# Predictions of a model fitted to DFT for known or invented materials

We ran ML-DFT (r2SCAN) on La2MnPt4Si3 (space group P-4m2) and found that its E_form is -1.10 eV/atom.